TiVO$_{4}$ (#51) / ML-r2SCAN / vibrational free energy at 298 K: 54 meV/atom
Cu$_{2}$CrPd$_{4}$ (#121) / ML-r²SCAN+rVV10 / vibrational free energy at 298 K: -27 meV/atom
SrPd$_{2}$Sn (#225) / ML-r2SCAN / vibrational free energy at 298 K: -70 meV/atom
CdPSe$_{2}$S (#13) / ML-r²SCAN+rVV10 / vibrational free energy at 298 K: -22 meV/atom
K$_{2}$PbIn$_{2}$O$_{6}$ (#12) / ML-r2SCAN / vibrational free energy at 298 K: 16 meV/atom
TiVTe$_{2}$ (#164) / ML-r²SCAN+rVV10 / vibrational free energy at 298 K: -28 meV/atom
C$_{3}$H$_{6}$LiS$_{7}$P (#2) / ML-r²SCAN+rVV10 / vibrational free energy at 298 K: 116 meV/atom
CoGaV$_{3}$O$_{8}$ (#160) / ML-r2SCAN / vibrational free energy at 298 K: 53 meV/atom
CrFeBr$_{2}$O$_{2}$ (#42) / ML-r²SCAN+U+rVV10 / vibrational free energy at 298 K: 9 meV/atom
Sr$_{6}$Ca$_{9}$Te$_{5}$S$_{10}$ (#5) / ML-r²SCAN+rVV10 / vibrational free energy at 298 K: -26 meV/atom
LuSc$_{2}$Pb$_{2}$Se$_{6}$S (#107) / ML-r²SCAN+rVV10 / vibrational free energy at 298 K: -45 meV/atom
PtMnSeS$_{2}$ (#12) / ML-r²SCAN+rVV10 / vibrational free energy at 298 K: -11 meV/atom
SnSi$_{2}$Te$_{6}$ (#15) / ML-r2SCAN / vibrational free energy at 298 K: -52 meV/atom
SrAl$_{2}$S$_{4}$ (#14) / ML-r2SCAN / vibrational free energy at 298 K: 4 meV/atom
YPd$_{2}$Ga$_{2}$ (#129) / ML-r2SCAN / vibrational free energy at 298 K: -41 meV/atom
La$_{7}$Ge$_{8}$Mo$_{9}$Ir$_{7}$ (#186) / ML-r2SCAN / vibrational free energy at 298 K: -30 meV/atom